# Properties predicted by machine learning for possibly hypothetical materials (not calculations)

crystal & method & remark & n-type Schottky barrier [eV] \\
\hline
NbCr$_2$–CdS(000$\bar{1}$) interface & ML-r2SCAN with HSE06 band edges & this method failed a lab check & 0.4 \\
HfRu–Si(111) interface & ML-r2SCAN with HSE06 band edges & this method failed a lab check & 0.4 \\
RuAl–SiGe(110) interface & ML-r2SCAN with HSE06 band edges & this method failed a lab check & 0.8 \\
Fe$_3$Si–GaSb(110) interface & ML-r2SCAN with HSE06 band edges & this method failed a lab check & 0.2 \\
ZrN on Si(001) & ML-r2SCAN with HSE06 band edges & this method failed a lab check & 0.5 \\
ScAl$_3$–Si(001) interface & ML-r2SCAN with HSE06 band edges & this method failed a lab check & 0.2 \\
GdB2 on AlGaN2(000-1) & ML-r2SCAN with HSE06 band edges & this method failed a lab check; 4f levels left out & 0.8 \\
Pt$_2$Ge–AlN(10$\bar{1}$0) interface & ML-r2SCAN with HSE06 band edges & this method failed a lab check & 2.9 \\
Ta$_5$B$_6$–c-BN(001) interface & ML-r2SCAN with HSE06 band edges & this method failed a lab check & 3.0 \\
ScNiGa2 on Si(001), with segregated Pt & ML-r2SCAN with HSE06 band edges & this method failed a lab check & 0.3 \\
Sc5Si3 on Si(001), with segregated Li & ML-r2SCAN with HSE06 band edges & this method failed a lab check & 0.1 \\
PtGe–diamond(111) interface & ML-r2SCAN with HSE06 band edges & this method failed a lab check & 4.4 \\
RhPb–AlGaN$_2$(0001) interface & ML-r2SCAN with HSE06 band edges & this method failed a lab check & 1.3 \\
HfZn2 on H-terminated diamond(001) & ML-r2SCAN with HSE06 band edges & this method failed a lab check & 4.9 \\
PtTe2 on AlGaSb2(001) & ML-r2SCAN with HSE06 band edges & this method failed a lab check & 0.7 \\
CaIn$_2$–Si(110) interface, with Se segregated at the interface & ML-r2SCAN with HSE06 band edges & this method failed a lab check & 0.5 \\
MoN on Ga2AsP(001) & ML-r2SCAN with HSE06 band edges & this method failed a lab check & 1.1 \\
ScNi$_2$Ga–ZnS(001) interface & ML-r2SCAN with HSE06 band edges & this method failed a lab check & 0.8 \\
YIn–Si(001) interface & ML-r2SCAN with HSE06 band edges & this method failed a lab check & 0.1 \\
MoB–GaN(0001) interface & ML-r2SCAN with HSE06 band edges & this method failed a lab check & 1.3 \\
CoSi2 on Ga2AsP(110) & ML-r2SCAN with HSE06 band edges & this method failed a lab check & 1.1 \\
Pt$_3$Pb–H-terminated diamond(001) interface & ML-r2SCAN with HSE06 band edges & this method failed a lab check & 4.8 \\
Nb$_3$Ga–α-Ga$_2$O$_3$(0001) interface & ML-r2SCAN with HSE06 band edges & this method failed a lab check & 0.6 \\
ScAu on β-Ga2O3(-201) & ML-r2SCAN with HSE06 band edges & this method failed a lab check & -0.3 \\